Estimates, from a fitted model

Each compound, then its ML-estimated polycrystalline Young's modulus [GPa]
Hf2Se3 99
Li0.04Ne0.96 5.5
ZrCrO4 246
Ti0.54Ta0.2178Nb0.0022V0.24C (#225) 484
Zr(Mn3Si2)2 263
BMoIO6F4 32.6
Dy2Al3Mo4C3 233
Ta0.33Fe0.4455Co0.0045Ga0.22 (#194) 261
RbZn3Li12O2 28.1
KGd0.9Y0.1Cr2O8 (#12) 52
Zr0.54Co0.37Al0.072Ga0.018 108
Cs2Co2O3 (#62) 37.2
TaBe2 326
Tb2Fe2Si2N 197
Fe3Au5 122
HfB1.8Ga0.2 460
MgY0.15Al1.85C2 221
LuCo0.02SbCu0.98 (#216) 120
V2W2N7 211
Sm2.4Mg0.6Ge2 114
CaSr3Pb4O12 (#204) 140
SiO1.5S0.5 65
SrDy2Ge2 99
Sr2NiTi2O7 (#113) 150